Cs₄AuI₃ [Im3̄m]
functional: ML-r2SCAN+rVV10
average electron effective mass: 0.62 mₑ

LiTlF₄ [I4₁/a]
functional: ML-DFT (r2SCAN)
average electron effective mass: 0.62 mₑ

Sr₂Hf₂Bi₂S₁₁ [Pmma]
functional: ML-DFT (r2SCAN)
average electron effective mass: 0.61 mₑ

C₄H₃AgN₂S [P2₁/c]
functional: ML-r2SCAN+rVV10
average electron effective mass: 3.2 mₑ

Ba₈As₃PCl₄ [R3̄m]
functional: ML-r2SCAN+rVV10
average electron effective mass: 0.48 mₑ

Cs3ICl2 [P-3m1]
functional: ML-HSE06 with spin-orbit coupling where it matters, over all directions
average electron effective mass: 0.40 mₑ

Sc8H10N6O5 [R-3m]
functional: ML-r2SCAN+rVV10
average electron effective mass: 2.15 mₑ

Si16BC14N [P1]
functional: ML-DFT (r2SCAN)
average electron effective mass: 0.41 mₑ

Al₃In₄Ga₆SbO₂₁ [R3]
functional: ML-DFT (r2SCAN)
average electron effective mass: 0.54 mₑ

UO2(OH)2 [Pbca]
functional: ML-r2SCAN+rVV10
average electron effective mass: 21.6 mₑ

Y₃ScGa₄O₁₂ [Ia3̄]
functional: ML-DFT (r2SCAN)
average electron effective mass: 0.43 mₑ

Fe₂Ag₂Bi₅SbO₁₄ [R3̄m]
functional: ML-DFT (r2SCAN)
average electron effective mass: 4.8 mₑ

RbMn3Se3 [P63/m]
functional: ML-DFT (r2SCAN)
average electron effective mass: 1.53 mₑ

Al₃VO₆ [Pc]
functional: ML-r2SCAN+U
average electron effective mass: 15.4 mₑ

Ti₁₅MgO₂₄ [P1]
functional: ML-r2SCAN+U
average electron effective mass: 12.3 mₑ

C₁₀H₁₈MgN₁₂Al₆ [P1̄]
functional: ML-r2SCAN+rVV10
average electron effective mass: 3.4 mₑ

CoNiO₄ [C2/m]
functional: ML-r2SCAN+U+rVV10
average electron effective mass: 2.13 mₑ

Zn6Ge3Te2SeO21 [C2/c]
functional: ML-DFT (r2SCAN)
average electron effective mass: 0.36 mₑ

LiBaAlBi₂ [I4̄m2]
functional: ML-r2SCAN+rVV10
average electron effective mass: 0.272 mₑ

MgZnSe₂ [F4̄3m]
functional: ML-DFT (r2SCAN)
average electron effective mass: 0.170 mₑ

NH4Au(NH3)4PNH2S3·NH3 [P-1]
functional: ML-r2SCAN+rVV10
average electron effective mass: 0.72 mₑ

Sr₂LuRuO₆ [Fm3̄m]
functional: ML-DFT (r2SCAN)
average electron effective mass: 0.80 mₑ

SnSb₄O₇ [Pmn2₁]
functional: ML-HSE06 with spin-orbit coupling where it matters, over all directions
average electron effective mass: 0.81 mₑ

ZnBrGaTeS3 [P1]
functional: ML-r2SCAN+rVV10
average electron effective mass: 0.75 mₑ